Estimates, from a fitted model

For each compound: ML-estimated static permittivity; ML-estimated atomic volume [Å³ per atom]; ML-estimated highest phonon frequency [cm⁻¹]
strontium cobalt manganese oxide (Sr<sub>2</sub>CoMn<sub>2</sub>O<sub>7</sub>) = 13.8 12.04 667
RbEuW<sub>2</sub>O<sub>8</sub> = 12.6 14.01 942
sodium tungsten silver oxide (NaWAgO<sub>4</sub>) = 8.6 14.07 901
sodium iridium oxide (Na<sub>8</sub>IrO<sub>6</sub>) = 8.9 13.20 555
Ga<sub>2</sub>Na<sub>2</sub>Sb<sub>2</sub>Te<sub>4</sub>S<sub>3</sub> = 17.8 28.8 336
Nd4Lu2Ti2O13 = 25.6 13.33 733
MnP<sub>2</sub>O<sub>7</sub> = 8.2 11.81 1204
BaPF<sub>7</sub> = 6.2 13.82 834
Na<sub>8</sub>B<sub>3</sub>P<sub>5</sub>O<sub>21</sub> = 6.3 11.59 1368
orthorhombic neodymium titanium vanadium oxide (NdTiVO<sub>6</sub>) (Pnma, no. 62) = 22.3 12.91 925
Cu0.95B0.05O (C2/c) = 10.8 10.79 795
RbLi2Ta3O9 = 149 11.91 875
DyZrTaO6 = 25.4 12.43 849
orthorhombic MgSWO<sub>6</sub> (P2<sub>1</sub>2<sub>1</sub>2, no. 18) = 9.4 12.90 1196
orthorhombic ytterbium gallium oxide (YbGaO<sub>3</sub>) (Pnma, no. 62) = 19.4 10.79 685
potassium tungsten oxide (K<sub>2</sub>W<sub>3</sub>O<sub>10</sub>) = 23.8 14.60 1017
tetragonal SeTiFeO<sub>6</sub> (P4<sub>2</sub>/mnm, no. 136) = 21.3 12.01 906
Ga<sub>0.96</sub>B<sub>0.04</sub>N = 10.1 11.24 757
tetragonal MoCaTeO<sub>6</sub> (P-42<sub>1</sub>m, no. 113) = 13.4 14.15 929
ZnBa<sub>3</sub>As<sub>2</sub>O<sub>9</sub> = 13.9 14.97 851
bismuth yttrium vanadium oxide (Bi<sub>0.47</sub>Y<sub>0.53</sub>VO<sub>4</sub>) = 23.6 13.56 892
HoTeBr = 11.1 33.8 181
MgLi<sub>2</sub>GeO<sub>4</sub> = 6.6 10.88 774
holmium zirconium tantalum oxide (HoZrTaO<sub>6</sub>) = 24.3 12.32 853
BAgSe<sub>2</sub> = 9.1 19.10 624
Ba<sub>2</sub>HoNbCe<sub>0.0175</sub>Eu<sub>0.0005</sub>O<sub>6.036</sub> = 39.9 15.02 805
CuSrSO = 14.3 17.68 557
lanthanum calcium cadmium oxide (La<sub>8</sub>Ca<sub>5</sub>Cd<sub>4</sub>O<sub>21</sub>) = 26.7 15.34 603
CsErGeO4 = 10.0 17.15 833
Na<sub>2</sub>K<sub>4</sub>CsB<sub>7</sub>O<sub>14</sub> = 6.5 13.50 1522
calcium palladium oxide (Ca<sub>6</sub>PdO<sub>8</sub>) = 11.3 13.43 560
GdZrTaO6 = 28.6 12.70 822